Estimates for ideal, clean interfaces

| Compound | Functional | Remark | Work of separation [J/m²] |
|---|---|---|---|
| Pm-3m NdHg(100) on P63/mmc TiSe(10-10) | surrogate r2SCAN+rVV10 | - | 1.67 |
| Fm-3m CeO2(110) on Pmc21 AlGaN2(100) [wurtzite (11-20)] | surrogate r2SCAN+rVV10 | - | 1.83 |
| NiAl(110)/MoN(10−11) stack | surrogate r2SCAN+rVV10 | this method has passed no lab check, and failed one on pairs that react | 3.59 |
| P6/mmm AlB2(10-12) on C2/m GaTe(20-1) | surrogate r2SCAN+rVV10 | this method failed a lab check: work of separation | 0.32 |
| trigonal CaIr2P2(10-10) with an AuCu3-type TmIn3(110) overlayer | surrogate r2SCAN+rVV10 | this method failed a lab check: work of separation | 2.19 |
| Pt3Sn(111)/KTaO3(110) stack | surrogate r2SCAN+rVV10 | this method failed a lab check: a work of adhesion's change between two substrates | 0.72 |
| cubic LaPb3(100) with a monoclinic TaAs2(20-1) overlayer | surrogate r2SCAN+rVV10 | - | 1.93 |
| RuAl(110) on Si-ended Mo5Si3(110) (W5Si3 structure) | surrogate r2SCAN+rVV10 | this method has passed no lab check, and failed one on pairs that react | 3.96 |
| orthorhombic Ag2BaSnS4(001) with a tetragonal Ti5Si4(101) overlayer | surrogate r2SCAN+rVV10 | this method failed a lab check: work of separation | 2.3 |
| hexagonal Ti2InN(10-10) with a delafossite PtCoO2(01-12) overlayer | surrogate r2SCAN+rVV10 | - | 2.26 |
| orthorhombic CsS(010) with a hexagonal Hf2S(0001) overlayer | surrogate r2SCAN+rVV10 | this method failed a lab check: work of separation | 1.77 |
| P4/mmm FePt(100) on P4/nmm LaCuOS(102) | surrogate r2SCAN+rVV10 | this method failed a lab check: work of separation | 2.07 |
| Na(110)/TaB(101) stack | surrogate r2SCAN+rVV10 | this method has passed no lab check, and failed one on pairs that react | 1.37 |
| tetragonal Cu2ZnGeSe4(001) with a cubic Cu3NbSe4(100) overlayer | surrogate r2SCAN+rVV10 | - | 0.96 |
| P-4m2 AlGaAs2(100) [zincblende (110)] on Pm-3m CsCl(110) | surrogate r2SCAN+rVV10 | - | 0.4 |
| tetragonal AgInS2(101) with a cubic BaZrO3(110) overlayer | surrogate r2SCAN+rVV10 | - | 0.98 |
| orthorhombic LaRh(010) with a FeB-type ZrGe(110) overlayer | surrogate r2SCAN+rVV10 | - | 1.9 |
| cubic Ir3Ge7(100) with a cubic ScAl3(100) overlayer | surrogate r2SCAN+rVV10 | - | 2.61 |
| Pm-3m TmTl(110) on I4/mcm Pt3Ge(211) | surrogate r2SCAN+rVV10 | - | 3.45 |
| cubic TmAu(110) with a cubic Co2MnSi(110) overlayer | surrogate r2SCAN+rVV10 | - | 3.02 |
| cubic YB12(111) with a fcc Cu(111) overlayer | surrogate r2SCAN+rVV10 | - | 4.15 |
| TiAl(101)/ZnAl2O4(001) stack | surrogate r2SCAN+rVV10 | this method failed a lab check: a work of adhesion's change between two substrates | 1.47 |
| cubic Rb2PtCl6(100) with a cubic V3Sb(100) overlayer | surrogate r2SCAN+rVV10 | this method failed a lab check: work of separation | 1.39 |
| Nb(110)/Ca-ended CaTiO3(010) stack | surrogate r2SCAN+rVV10 | this method failed a lab check: a work of adhesion's change between two substrates | 1.41 |